crystal & space group & system & theory & unrelaxed defect formation energy [eV] \\
\hline
CoAu2S4 & P-31m & Va_S⁰, S-rich regime & ML-DFT (r2SCAN) & 1.76 \\
barium gallate & P2_1/c & Va_O⁰, O-rich regime & ML-DFT (r2SCAN) & 4.88 \\
Ca4Cu2Te2Se2S & Immm & neutral Ca vacancy, Ca-rich & ML-DFT (r2SCAN) & 4.75 \\
Cs7TlSn2Sb4Te2 & Cm & Va_Te⁰, Te-rich regime & ML-r2SCAN+rVV10 & 3.22 \\
BiSn2Cl5 & I4/mcm & Va_Bi⁰, Bi-rich regime & ML-r2SCAN+rVV10 & 4.13 \\
Ag4IrIn & F-43m & Va_Ir⁰, Ir-rich regime & ML-DFT (r2SCAN) & 0.57 \\
Fe4GeAg3 & P1 & Va_Fe⁰, Fe-rich regime & ML-DFT (r2SCAN) & 0.91 \\
SrPd6HgBi4 & P-1 & Va_Hg⁰, Hg-rich regime & ML-DFT (r2SCAN) & 1.38 \\
CuIr2O4 & Fd-3m & neutral O vacancy, O-rich & ML-DFT (r2SCAN) & 3.71 \\
CoLa7Br12 & R-3 & Va_La⁰, La-rich regime & ML-r2SCAN+rVV10 & 3.14 \\
Mg4Ag15Sb & P2/m & Va_Ag⁰, Ag-rich regime & ML-DFT (r2SCAN) & 0.64 \\
manganese diselenide & P-3m1 & Va_Se⁰, Se-rich regime & ML-r2SCAN+rVV10 & 1.84 \\